These calculated values have been blurred a little, so none is exact.

The value we adopt for the approximate HSE06 + SOC hole barrier from the first layer into the second of the AlxGa1−xSb (x = 0.875)/InxAl1−xSb (x = 0.375) interface, coherently strained to (001)-oriented GaSb is -0.22 eV.
For the hole barrier from the first layer into the second for the GaSb/InAs1−xSbx (x = 0.25) interface, coherently strained to (001)-oriented GaSb, the approximate HSE06 + SOC value is 0.1 eV.
Approximate HSE06 + SOC puts the hole barrier from the first layer into the second for In0.4375Ga0.5625As0.3125P0.6875/InP on InP(001) at about 0.36 eV.
Here the hole barrier from the first layer into the second for the β-(AlxGa1−x)2O3 (x = 0.75)/β-Ga2O3 interface, coherently strained to (010)-oriented β-Al0.75Ga1.25O3 (remark: this method failed a lab check: barrier for holes) is given by approximate dielectric-dependent hybrid + SOC as about -0.21 eV.
Note on the In0.5625Al0.3125Ga0.125P/InxAl1−xAs (x = 0.125) interface, coherently strained to (001)-oriented GaAs: hole barrier from the first layer into the second with approximate HSE06 + SOC is about 0.0 eV.
Using approximate HSE06 + SOC, we find that the hole barrier from the first layer into the second for Si/Si0.84375Ge0.15625 on Si0.5Ge0.5(001) is -0.08 eV.
The entry for the Zn0.4375Cd0.3125Mg0.25S0.125Te0.875/AlSb interface, coherently strained to (110)-oriented GaSb records the approximate HSE06 + SOC hole barrier from the first layer into the second as about -0.7 eV.
The approximate HSE06 + SOC number for the hole barrier from the first layer into the second of the Si1−xGex (x = 0.90625)/GaAs interface, coherently strained to (110)-oriented GaAs is 0.6 eV.
Approximate HSE06 + SOC hole barrier from the first layer into the second for the Si1−xGex (x = 0.75)/Si1−xGex (x = 0.1875) interface, coherently strained to (001)-oriented Si0.25Ge0.75: 0.2 eV.
For a system consisting of CdS0.5625Se0.4375/ZnSe0.5625Te0.4375 on InP(001), the approximate HSE06 + SOC hole barrier from the first layer into the second is -0.78 eV.
Method: approximate HSE06 + SOC; property: hole barrier from the first layer into the second; structure: In0.125Al0.5625Ga0.3125Sb/GaSb on GaSb(001); value: -0.31 eV.
The approximate HSE06 + SOC functional places the hole barrier from the first layer into the second for the GaAs1−xSbx (x = 0.375)/Al0.25Ga0.75As0.5Sb0.5 interface, coherently strained to (001)-oriented InP at about 0.11 eV.
